# Approximate values from a learned model for real and hypothetical materials (not calculations)

* TiTaVO6 (C2): ML-r2SCAN meta-GGA electron band mass 3.1 m₀
* C24H20BrNO3 (P1): ML-r2SCAN+rVV10 electron band mass 8.8 m₀
* lanthanum phosphate (I4_1/a): ML-r2SCAN meta-GGA electron band mass 28 m₀
* RbLiSc2S4 (Cmcm): ML-r2SCAN+rVV10 electron band mass 0.75 m₀
* Cs2SnNpSe4 (P2/m): ML-r2SCAN+rVV10 electron band mass 7.2 m₀
* NaTl2NpCl6 (C2/m): ML-r2SCAN+U+rVV10 electron band mass 1.35 m₀
* RhBF6 (P-1): ML-r2SCAN meta-GGA electron band mass 5.7 m₀
* FeGeF7 (P2/m): ML-r2SCAN+U electron band mass 25.7 m₀